Y2Mg2Zn15 (R-3m) by ML-r²SCAN → G-modulus 59 GPa
Pm-3m LaPb3(100) on P21/m HfSe3(101), fit 2 by ML-r2SCAN+rVV10 (remark: this method failed a lab check) → work of separation 1.43 J/m²
IrN3F2 (Cm, #8) by ML-r2SCAN+rVV10 → electron effective mass m* 3.8 m0
ZnH14C21S5N6 (C2/c, #15) by ML-r²SCAN → static dielectric constant κ 4.35